# Learned estimates of DFT results for materials that may not exist (not first-principles results)

| formula | symmetry | method | specific surface energy [J m⁻²] |
|---|---|---|---|
| AuAg3Ba(110) slab | #107 | ML-DFT (r2SCAN) | 0.66 |